HoBO₃ (P3̄), temperature: 300; ML-r²SCAN; mean lattice thermal conductivity with one isotope of each element at 300 K by the Boltzmann equation in r2SCAN: 4.5 W/(m K)
Mo₃ScMgO₈ (P2/m), at 300 kelvin; ML-r²SCAN+U; isotopically pure lattice thermal conductivity: 11.6 W/(m K)
CdMg₂H₄Cl₂ (P31m); ML-r²SCAN+rVV10; mean lattice thermal conductivity with one isotope of each element at 300 K by the Boltzmann equation in r2SCAN: 4.5 W/(m K)
SnGaSiAs (R3m), temperature: 300; ML-r²SCAN+rVV10; mean lattice thermal conductivity with one isotope of each element at 300 K by the Boltzmann equation in r2SCAN: 42 W/(m K)
ordered GeTe₀.₅Se₁.₅ (C2), temperature: 300; ML-r²SCAN+rVV10; mean lattice thermal conductivity with one isotope of each element at 300 K by the Boltzmann equation in r2SCAN: 3.03 W/(m K)
CrP₂O₇ (P2₁/c), at 300 kelvin; ML-r²SCAN+U; isotopically pure lattice thermal conductivity: 4.5 W/(m K)
KLiWO4 (Cc), temperature: 300; ML-r²SCAN; mean lattice thermal conductivity with one isotope of each element at 300 K by the Boltzmann equation in r2SCAN: 0.89 W/(m K)
SnCu₃Tl₃RbS₆ (P1̄); ML-r²SCAN+rVV10; mean lattice thermal conductivity with one isotope of each element at 300 K by the Boltzmann equation in r2SCAN: 0.40 W/(m K)
ThHSeI (R3m), at 300 kelvin; ML-r²SCAN+rVV10; isotopically pure lattice thermal conductivity: 7.6 W/(m K)
CuMgP₂O₇ (P2₁/c), at 300 kelvin; ML-r²SCAN; isotopically pure lattice thermal conductivity: 4.7 W/(m K)
ordered Mg₀.₈Cd₀.₂Se (R3m); ML-r²SCAN+rVV10; mean lattice thermal conductivity with one isotope of each element at 300 K by the Boltzmann equation in r2SCAN: 9.6 W/(m K)
C₄H₄N₆O₇ (P1̄), at 300 kelvin; ML-r²SCAN; isotopically pure lattice thermal conductivity: 1.64 W/(m K)